AgCaF<sub>3</sub> (Pm-3m) by ML-r2SCAN => K<sub>0</sub> 70 GPa
P-3m1 SrZn2P2(10-11) on R-3 ZnPdF6(01-12) by ML-r2SCAN+rVV10 (remark: this method failed a lab check) => work of separation 1.22 J/m²
Ba<sub>2</sub>Ca<sub>6</sub>La<sub>3</sub>AuF<sub>24</sub> (P2<sub>1</sub>/c) by ML-r2SCAN => estimated bandgap energy 2.93 eV
KVHBP2O9 (P-1), (001) surface by ML-BEEF-vdW, on RPBE's structures => adsorption energy ΔE_N calculated with the BEEF-vdW functional 2.32 eV
amorphous Sm0.9Ti0.1O1.55 on GaN by ML-r2SCAN with hybrid band edges (remark: a learned potential made the glass; this method failed a lab check; 4f levels left out) => conduction-edge offset (Sm<sub>0.9</sub>Ti<sub>0.1</sub>O<sub>1.55</sub> relative to GaN) 1.41 eV
amorphous Zr<sub>0.33</sub>Ta<sub>0.25</sub>Si<sub>0.25</sub>Sc<sub>0.17</sub>O<sub>2.04</sub> by ML-r2SCAN (remark: a learned potential made the glass) => static k value 15.0
amorphous Zn<sub>0.66</sub>Ga<sub>0.19</sub>In<sub>0.15</sub>O<sub>1.17</sub> by ML-r2SCAN+rVV10 (remark: a learned potential made the glass) => modulus of elasticity in tension 96 GPa
NaLuS<sub>2</sub>(10-14)/OsAl<sub>2</sub>(101) stack by ML-r2SCAN+rVV10 (remark: this method failed a lab check) => work of separation 1.11 J/m²
amorphous S39Se61 by ML-r2SCAN+rVV10 (remark: a learned potential made the glass) => formation energy per atom (E<sub>form</sub>) 0.11 eV atom⁻¹
AuSiAs (C2) by ML-r2SCAN and r2SCAN+rVV10 => ε<sub>∞</sub> 19.0
amorphous Ga<sub>53</sub>S<sub>34</sub>Si<sub>13</sub> by ML-r2SCAN+D3 (remark: a learned potential made the glass) => estimated E<sub>gap</sub> (excl. tail states) 1.81 eV
AgScSe<sub>2</sub>(10-10)/NdSe(100) stack by ML-r2SCAN+rVV10 (remark: this method failed a lab check) => work of separation 1.27 J/m²
R-3c Al2O3(01-12) on P63mc PbI2(0001) [4H polytype] by ML-r2SCAN+rVV10 with HSE06 band edges => valence-band offset (Al<sub>2</sub>O<sub>3</sub> minus PbI<sub>2</sub>) -1.46 eV
Al<sub>2</sub>Ge<sub>2</sub>O<sub>7</sub> (C2/c), Al-site Ba, in the growth limit that most favours this defect by ML-r2SCAN with HSE06 band edges (remark: further charges may be stable) => formation energy (E<sub>F</sub> = E<sub>g</sub>/2) 4.24 eV
ZnO<sub>2</sub>H<sub>2</sub>(001) covered by NbAs(001) by ML-r2SCAN+rVV10 with HSE06 band edges (remark: this method failed a lab check) => barrier height Φ<sub>Bn</sub> 0.86 eV
junction between InAs and In<sub>0.0625</sub>Al<sub>0.1875</sub>Ga<sub>0.75</sub>Sb (substrate: GaSb(001)) by ML-HSE06 with spin–orbit coupling (remark: this method failed a lab check) => conduction-band offset (In<sub>0.0625</sub>Al<sub>0.1875</sub>Ga<sub>0.75</sub>Sb minus InAs) 1.03 eV
C<sub>17</sub>H<sub>13</sub>BF<sub>4</sub>N<sub>2</sub>O<sub>3</sub> (P-1) by ML-r2SCAN+rVV10 => m<sub>h</sub> 8.1 m₀
Cu(001) on CaMoO4(001) (scheelite structure) by ML-r2SCAN+rVV10 with HSE06 band edges => barrier height Φ<sub>Bn</sub> 0.53 eV
Ba<sub>3</sub>In<sub>4</sub>Sn<sub>4</sub> (P-4m2) by ML-r2SCAN => formation energy from the elements -0.54 eV atom⁻¹
Rb<sub>2</sub>TiMo<sub>3</sub>O<sub>12</sub> (C2) by ML-HSE06 => estimated bandgap energy 4.63 eV
Li<sub>2</sub>In<sub>3</sub>Bi<sub>2</sub>AsO<sub>10</sub> (P-1), (001) surface plane by ML-r2SCAN => IP 5.34 eV
CrMnFeGe (Imm2), Cr and Ge on each other's sites, charge: 0 by ML-r2SCAN => formation energy of a close antisite pair 0.81 eV
Mg<sub>3</sub>Zn<sub>7</sub>F<sub>20</sub> (P2/m) by ML-r2SCAN => K<sub>0</sub> 103 GPa
LaPdCrO6 (P-31c), at 300 K by ML-r2SCAN => lattice thermal conductivity without isotope scattering 4.4 W/mK
junction between β-Al<sub>0.75</sub>In<sub>0.5</sub>Ga<sub>0.75</sub>O<sub>3</sub> and β-Ga<sub>2</sub>O<sub>3</sub> (substrate: β-Al<sub>0.75</sub>Ga<sub>1.25</sub>O<sub>3</sub>(010)) by an ML model of a dielectric-dependent hybrid with spin–orbit coupling (remark: this method failed a lab check) => conduction-band offset (β-Ga<sub>2</sub>O<sub>3</sub> minus β-Al<sub>0.75</sub>In<sub>0.5</sub>Ga<sub>0.75</sub>O<sub>3</sub>) 0.11 eV
Sb<sub>4</sub>TeAs<sub>4</sub> (Pmc2<sub>1</sub>), (021) surface plane by ML-r2SCAN+rVV10 => vacuum work function 4.59 eV
MnIr3 (P63/mmc) by ML-r2SCAN => electrical resistivity at 300 K 38.3 μΩ cm
Rb<sub>2</sub>MgI<sub>4</sub> (P2<sub>1</sub>/m) by ML-r2SCAN+rVV10 => m<sub>h</sub> 1.52 m₀
YSi3N5 (P212121), (001) surface by ML-r2SCAN => IP 4.99 eV
Li6HgSi3Te2S8 (C2), Si on Li's site by ML-HSE06 (remark: further charges may be stable) => charge-state transition level (+/0) referenced to the VBM 2.26 eV
Mo<sub>2</sub>O(PO<sub>4</sub>)<sub>2</sub> (P-1) by ML-r2SCAN => estimated bandgap energy 0.36 eV
amorphous Si51Sr25Ta24 oxynitride with 22% N by ML-r2SCAN (remark: a learned potential made the glass) => formation energy per atom (ΔE<sub>f</sub>) -2.59 eV atom⁻¹